Approximate values from a learned model (not calculations)

formula & space group & system & method & remark & result \\
\hline
Co7Al11 & Im-3m & (110) surface & ML-DFT (r2SCAN) & - & vacuum work function 4.53 eV \\
Bi2(SO4)(SbO3)2 & C2/c & - & ML-DFT (r2SCAN) & without LO-TO splitting & maximum zone-center phonon frequency (no LO-TO splitting) 1083 cm⁻¹ \\
amorphous P₃₀.₅O₅₆.₃N₁₃.₂ & - & - & ML-r²SCAN+rVV10 & a learned potential made the glass & energy of formation -2.03 eV/atom \\
LiAl₂AsN₄ & I4̄2m & (110) facet & ML-DFT (r2SCAN) & - & E_vac − E_VBM 5.59 eV \\